Estimates, from a fitted model

# ML-estimated formation energy [eV atom⁻¹]; ML-estimated modulus of elasticity [GPa]
LiB(SiS₃)₂ = -0.88, 44.0
SrSnF₆ = -3.28, 38.8
YO3Rh = -2.50, 216
LaO₂ = -3.27, 162
Y₂Se₃ = -2.14, 66
MgSb3 = -0.20, 51
Tl₂SeCl₆ = -0.75, 23.4
Hg₂BiBrO₃ = -0.86, 40.6
Na₂C₂S₄ = -0.49, 22.3
InAs3F18 = -2.28, 20.7
W₃C₂ = -0.09, 476
Y₂C₂O₂ = -2.33, 105
GdRh₃ = -0.51, 159
ZrPb = -0.45, 103
MgAl₂ (P6₃/mmc) = -0.04, 69
LiSe = -1.04, 40.3
K₈GeTe₆ = -1.04, 18.1
O₃Pr = -2.43, 122
Cr2Bi2PtSe7 = -0.50, 59
Ga₇HoO₁₂ = -2.47, 208
Mn₂CO₄ = -1.90, 99
CuWF₆ = -2.33, 34.7
RbBr₃ = -1.08, 11.1
ZnCrO4 = -1.72, 98
NiHf₂O₅ = -3.13, 231
Be₃As₂ = -0.28, 130
BaLiN = -0.57, 47.5
Ba3Re2N6O22 = -1.18, 30.1
FeO₆Si₂Sr (C2/c) = -2.95, 133
NaZrNO (P2₁/m) = -2.23, 199
Ce₂Fe₂O₇ = -2.82, 200
La10Ni2S3O14 = -3.26, 140